Learned estimates of DFT results for real and hypothetical materials (not first-principles results).

Within ML-r²SCAN+rVV10, the (321) surface of Sc3Nb3Os8Sn2 (Pm-3m) is found to have a surface energy of 3.0 J/m2. Nb<sub>2</sub>GaRe<sub>2</sub>SnRu<sub>2</sub> (P-4) was studied in ML-r²SCAN, where its estimated band gap equals 0.0 eV. Within ML-r²SCAN+rVV10, AgBi<sub>6</sub>Ti<sub>6</sub>Se<sub>19</sub>Cl<sub>5</sub> (P2<sub>1</sub>/m) is found to have a formation energy of -1.0 eV/atom. Within ML-r²SCAN+U, cobalt hafnium oxide (CoHf<sub>2</sub>O<sub>5</sub>) (Cmcm) (at 300 K) is found to have an isotopically pure lattice thermal conductivity of 7 W/(m K). A vacancy on the Cu sublattice in Cu<sub>2</sub>BeGeS<sub>4</sub> (I-42m) was studied in ML-DD-RSH-CAM (remark: further charges may be stable), where its transition level above valence band (0/-1) equals 0.1 eV. lanthanum tungsten oxide (La<sub>2</sub>WO<sub>6</sub>) (Aea2) was studied in ML-HSE, where its estimated band gap equals 4.4 eV. Within ML-r²SCAN, a neutral vacancy on the O sublattice in barium niobium gallium oxide (BaNb<sub>5</sub>Ga<sub>4</sub>O<sub>14</sub>) (I4mm) (O-rich) is found to have a formation energy of 4.9 eV. Within ML-r²SCAN, Ga<sub>2</sub>SSe<sub>2</sub> (I4<sub>1</sub>md) is found to have an estimated band gap of 2.4 eV.